Surrogate-model predictions

Within estimated r2SCAN+rVV10, P6/mmm BaAg5(0001) on Pmc21 ScAlN2(010) [wurtzite (10-10)] (remark: this method failed a lab check: work of separation) is found to have a W<sub>sep</sub> of 1.62 J/m^2.

Within estimated r2SCAN+rVV10, P63/mmc Tm(0001) on Pm-3m NdZn(100) is found to have a W<sub>sep</sub> of 2.52 J/m^2.

LaOBr(001) covered by PtP<sub>2</sub>(100) was studied in estimated r2SCAN+rVV10, where its W<sub>sep</sub> equals 0.58 J/m^2.

cubic CdSe(110) covered by IrSi(010) was studied in estimated r2SCAN+rVV10 (remark: this method failed a lab check: work of separation), where its W<sub>sep</sub> equals 1.39 J/m^2.